ML estimates (not calculations):

When MgNb₄O₉ in #13 is calculated with ML-r²SCAN, quasi-harmonic to first order, the mean linear thermal expansion at 300 K by r2SCAN is 4.7 10⁻⁶/K.